Estimates, from a fitted model

For each compound: ML-estimated fundamental band gap [electronvolts]; ML-estimated relative permittivity
K2Ge(AsSe3)2 (P-3, trigonal) 1.61 14.0
SrMnSO 2.37 11.6
In0.99Cd0.01Sb0.99Te0.01 0.29 17.0
Ba1.84Sr0.16ZnWO6 3.68 26.0
Sb2N0.6O2.4 2.66 15.7
K15MnW3N3O13 2.18 8.7
Sr3O0.08C0.92Br2 1.64 12.3
AlBiSeBr0.2Cl3.8 2.33 11.1
Sn(BeSe2)2 1.94 9.9
Li6S3PSe2Cl 3.33 7.8
BiTe0.3Zr0.7I 0.34 18.7
RbCuBr3 1.73 7.8
BaErAgSe3 2.12 14.1
Tl2Te2.94Se0.06 0.60 50
Ca0.6874Al0.004Zn0.2946Cr2.006O4 2.71 12.2
Pd0.85Pt0.15SeS 0.60 17.5